A fitted model's guesses (not calculations).

With ML-HSE06, we obtain for CuVO3 (C2/m) a static dielectric constant κ of 19.5.

With ML-r²SCAN, we obtain for an isolated Ni impurity in Ir (#225) a dissolution energy from the elemental solute of 0.22 eV.